# Learned estimates of DFT results for materials that may not exist (not simulated directly)

At the ML-r2SCAN+rVV10 level, bilayer MnI (remark: this method failed a lab check) shows a work of separation of 0.224 J/m². At the ML-r2SCAN level, the (010) surface of CdMoSi2N4Cl2 in Pc shows an ionization energy of 5.33 eV.